# Output of a DFT surrogate for possibly hypothetical materials (not first-principles results)

With ML-GW (G0W0@r²SCAN), we obtain for GaSmO3 in No. 161 (remark: 4f levels left out) a predicted band gap of 6.08 eV.
Calculations on Te2Mo3Se2S5 in No. 216 with ML-HSE06 yield a predicted band gap of 0.94 eV.